Crystal  Symmetry  Functional  Estimated band gap Eg [eV]
BaZrTe3  Pnma  ML-r2SCAN+rVV10  0.04